Rough figures, taken from calculations and perturbed at random

Formula & Space group & System & Theory & Remark & Result \\
\hline
CaF2 & Fm-3m & Zr migration by the interstitial mechanism, fluorite-type, charge +4 & approximate r2SCAN & 2 of the search's elastic bands or relaxations gave no result, which could hide a lower path; In r2SCAN a form with the displaced host atom further from the guest, or the host further rearranged, lies up to 0.8 eV below the lowest compact form; The r2SCAN search in 324 sites also met a path whose top is at only about 2.4 eV; The lowest form's or the saddle's largest moves, in the smaller cell and then in HSE06, add up to over 0.8 Å, so HSE06's value is less sure & activation energy for migration (in all three dimensions) 3.15 eV \\
Ga2O3 & C2/m & +3 state of In in interstitial configuration, β-phase & approximate r2SCAN & In r2SCAN a form with the displaced host atom further from the guest, or the host further rearranged, lies up to 0.2 eV below the lowest compact form & migration barrier (along [0 1 0]) 0.76 eV \\